| Formula | Space group | Method | Estimated energy gap [eV] |
|---|---|---|---|
| monoclinic Li2AgPuCl8 | No. 5 | ML-HSE | 1.12 |
| monoclinic KCu3WS4 | No. 3 | ML-GW (G₀W₀@r²SCAN) | 1.23 |
| Cu4Zn4NiO9 | Cm | ML-HSE | 2.31 |
| rhombohedral Li3Al4AsS6 | No. 146 | ML-HSE | 3.91 |
| monoclinic SrMgFe12O8N8 | No. 7 | ML-HSE | 2.50 |
| hexagonal Si5N6 | No. 193 | ML-HSE | 3.71 |
| tetragonal TlInAl2P4 | No. 82 | ML-HSE | 1.95 |
| monoclinic NiPtSe4 | No. 12 | ML-HSE | 0.00 |
| orthorhombic Ba3Na12SrO32 | No. 55 | ML-HSE | 2.06 |
| tetragonal BaSr2O3F3 | No. 139 | ML-HSE | 4.40 |
| orthorhombic BaLi2Ac5MgGeTe12 | No. 59 | ML-HSE | 0.00 |
| ZrP2Se6 | R3 | ML-HSE | 2.28 |
| monoclinic V16Se15Br | No. 8 | ML-HSE | 1.17 |
| Cu2HgGeTe2O2 | I-42m | ML-QSGW | 0.46 |
| PdVAs | Imm2 | ML-HSE | 0.00 |
| orthorhombic YBO2Se | No. 36 | ML-DD-r²SCANH with spin-orbit coupling | 4.21 |